Estimated by a model fitted to DFT

* Bi2Ru2O7(100) (Fd-3m) on TaO2(110) (P4_2/mnm): ML-predicted r²SCAN+rVV10 work of separation 2.03 J/m²
* Pd3Sn(111) (Pm-3m) on SiTe2(0001) (P-3m1): ML-predicted r²SCAN+rVV10 work of separation 1.31 J/m²
* Bi2O3(010) (P2_1/c) on FeF2(101) (P4_2/mnm): ML-predicted r²SCAN+rVV10 work of separation 0.74 J/m²
* Im-3m Li(100) on I4/mcm CuAl2(110): ML-predicted r²SCAN+rVV10 work of separation 1.85 J/m²
* LiTl(100) (Pm-3m) on RuIn3(101) (P4_2/mnm): ML-predicted r²SCAN+rVV10 (remark: this method failed a lab check: work of separation) work of separation 1.48 J/m²
* Ti3SiC2(0001) (P6_3/mmc) on ZrPtGe(001) (Pnma): ML-predicted r²SCAN+rVV10 work of separation 4.44 J/m²
* Pt2Si(101) (I4/mmm) on SrGd2O4(100) (Pnma): ML-predicted r²SCAN+rVV10 (remark: this method failed a lab check: work of separation) work of separation 0.95 J/m²
* Fm-3m Pt(100) on Pbcn W2C(101): ML-predicted r²SCAN+rVV10 work of separation 5.26 J/m²
* interface between Ir(001) and BeO(10−10) (wurtzite structure): ML-predicted r²SCAN+rVV10 (remark: this method failed a lab check: a work of adhesion's change between two substrates) work of separation 1.01 J/m²
* VB2(10-12) (P6/mmm) on InN(11-20) (P6_3mc): ML-predicted r²SCAN+rVV10 (remark: this method failed a lab check: work of separation) work of separation 3.37 J/m²
* Co(110) (Fm-3m) on CsGeI3(11-20) (R3m): ML-predicted r²SCAN+rVV10 (remark: this method failed a lab check: work of separation) work of separation 1.55 J/m²
* LaNi2(110) (Fd-3m) on HoTl(100) (Pm-3m): ML-predicted r²SCAN+rVV10 work of separation 2.87 J/m²
* LaZn5(0001) (P6/mmm) on RuGa2(001) (Fddd): ML-predicted r²SCAN+rVV10 (remark: this method failed a lab check: work of separation) work of separation 3.05 J/m²
* I4/mcm Nb5Si3(110) on F-43m ZnTe(110): ML-predicted r²SCAN+rVV10 (remark: this method failed a lab check: work of separation) work of separation 2.06 J/m²
* TaB(001) (Cmcm) on PdCu3(110) (Pm-3m): ML-predicted r²SCAN+rVV10 work of separation 4.42 J/m²
* ZnWO4(110) (P2/c) on Bi2O2Se(112) (I4/mmm): ML-predicted r²SCAN+rVV10 work of separation 1.34 J/m²